| compound | symmetry | case | method | remark | result |
|---|---|---|---|---|---|
| Zn₆Ti₃Si₂GeN₁₂ | P1̄, No. 2 | Rh_Ti center | ML-DFT-HSE06 | further charges may be stable | ε(+/0) − Ev 1.1 eV |
| Fe₂HgO₄ | Fd3̄m, No. 227 | - | ML-DFT-r2SCAN | - | K0 167 GPa |
| P63/mmc CuScO2(11-20) on F-43m GaP(100) | - | - | ML-r2SCAN+rVV10 with HSE06 band edges | - | valence band offset of CuScO₂ with respect to GaP -1.1 eV |
| Ti₂Ni₂CoS₈ | C2/m, No. 12 | - | ML-DFT-r2SCAN | - | K0 68 GPa |
| amorphous Al62Si29Sc9 oxynitride with 23% N | - | - | ML-DFT-r2SCAN | a learned potential made the glass | E_form -2.6 eV per atom |
| PdHfH | P4/nmm, No. 129 | - | ML-DFT-r2SCAN | - | formation energy from the elements -0.6 eV per atom |
| Al₅ScZr₄ | P4/mmm, No. 123 | - | ML-DFT-r2SCAN | - | plasma frequency ωp 3.9 eV |
| In₀.₆₈Zn₀.₂₃Te₀.₀₉O₁.₄₃ glass | - | - | ML-DFT-r2SCAN | a learned potential made the glass | static dielectric constant ε0 16 |